Surrogate-model predictions

[surrogate r2SCAN+rVV10] Ru₄Si₃(001)/TiRe(110) interface: interfacial work of separation = 4.85 J/m²
[surrogate r2SCAN+rVV10] Fm-3m CoSi2(110) on Fm-3m PrN(100) (remark: this method failed a lab check: work of separation): interfacial work of separation = 1.72 J/m²
[surrogate r2SCAN+rVV10] FeAl₆(001)/Pd(111) interface: interfacial work of separation = 4.59 J/m²
[surrogate r2SCAN+rVV10] Co₂Al₉(001)/PtIn₂(110) interface: interfacial work of separation = 2.26 J/m²
[surrogate r2SCAN+rVV10] P4/mmm FeNi(101) on P63/mmc Zr(10-10): interfacial work of separation = 3.83 J/m²
[surrogate r2SCAN+rVV10] AuSn(101̄1)/Li₂AgSb(100) interface (remark: this method failed a lab check: work of separation): interfacial work of separation = 1.34 J/m²
[surrogate r2SCAN+rVV10] P63/mmc Ta2AlC(0001) on Pbcn Mo2C(010): interfacial work of separation = 5.39 J/m²
[surrogate r2SCAN+rVV10] Mo₃Al₂C(100)/Ir(111) interface: interfacial work of separation = 4.77 J/m²
[surrogate r2SCAN+rVV10] WN(0001)/TlErS₂(0001) interface (remark: this method failed a lab check: work of separation): interfacial work of separation = 1.18 J/m²
[surrogate r2SCAN+rVV10] SnO₂(110)/NaI(110) interface: interfacial work of separation = 0.53 J/m²
[surrogate r2SCAN+rVV10] Pm-3m SrHg(110) on P-3m1 MgCl2(0001) (remark: this method failed a lab check: work of separation): interfacial work of separation = 0.25 J/m²
[surrogate r2SCAN+rVV10] Sb(0001) on a X2 oxyorthosilicate-type Y₂SiO₅(001) substrate (remark: this method failed a lab check: a work of adhesion's change between two substrates): interfacial work of separation = 0.39 J/m²
[surrogate r2SCAN+rVV10] Ru(0001)/LiO(0001) interface (remark: this method failed a lab check: work of separation): interfacial work of separation = 0.99 J/m²
[surrogate r2SCAN+rVV10] Fe(100)/Ta₂B(101) interface: interfacial work of separation = 4.83 J/m²
[surrogate r2SCAN+rVV10] VB₂(101̄2)/TaO₂(100) interface: interfacial work of separation = 1.98 J/m²
[surrogate r2SCAN+rVV10] MoSe₂(0001)/PdSe₂(001) interface: interfacial work of separation = 0.33 J/m²
[surrogate r2SCAN+rVV10] PdGa(110)/Mo₅Si₃(110) interface: interfacial work of separation = 3.61 J/m²
[surrogate r2SCAN+rVV10] Al(111)/monoclinic BiVO₄(111̄) interface (remark: this method failed a lab check: work of separation): interfacial work of separation = 1.18 J/m²
[surrogate r2SCAN+rVV10] MgSb₂O₆(100)/cubic GaN(110) interface: interfacial work of separation = 3.59 J/m²
[surrogate r2SCAN+rVV10] Fe₃Al(100)/Ca₂Nb₂O₇(110) interface (remark: this method failed a lab check: work of separation): interfacial work of separation = 1.22 J/m²
[surrogate r2SCAN+rVV10] TiRe(111)/LaOS(110) interface (remark: this method failed a lab check: work of separation): interfacial work of separation = 2.8 J/m²
[surrogate r2SCAN+rVV10] Ac(110)/Fe(110) interface: interfacial work of separation = 2.51 J/m²
[surrogate r2SCAN+rVV10] P-3m1 ZrTe2(0001) on R-3m SrCN2(11-20) (remark: this method failed a lab check: work of separation): interfacial work of separation = 0.36 J/m²
[surrogate r2SCAN+rVV10] P63/mmc Mg(10-10) on P42/mnm MgH2(101) (remark: this method failed a lab check: work of separation): interfacial work of separation = 0.73 J/m²
[surrogate r2SCAN+rVV10] NbBO₄(110)/InPS₄(100) interface: interfacial work of separation = 0.63 J/m²
[surrogate r2SCAN+rVV10] Rh(111) on a valentinite-type Sb₂O₃(100) substrate (remark: this method failed a lab check: a work of adhesion's change between two substrates): interfacial work of separation = 0.8 J/m²
[surrogate r2SCAN+rVV10] Ni₃C(112̄3)/Ni₂Ge(001) interface: interfacial work of separation = 3.81 J/m²
[surrogate r2SCAN+rVV10] La(001) on an anti-anatase-type Mo₂N(101) substrate (remark: this method has passed no lab check, and failed one on pairs that react): interfacial work of separation = 3.41 J/m²
[surrogate r2SCAN+rVV10] δ-NbN(100)/Co₂MnGa(110) interface: interfacial work of separation = 2.78 J/m²
[surrogate r2SCAN+rVV10] Fm-3m La(111) on Pnma ThS2(001) (remark: this method failed a lab check: work of separation): interfacial work of separation = 1.77 J/m²
[surrogate r2SCAN+rVV10] YPt₃(100)/LaCu₂(101̄1) interface: interfacial work of separation = 3.72 J/m²
[surrogate r2SCAN+rVV10] ZrRh₃(100)/RuGa₂(001) interface (remark: this method failed a lab check: work of separation): interfacial work of separation = 4.1 J/m²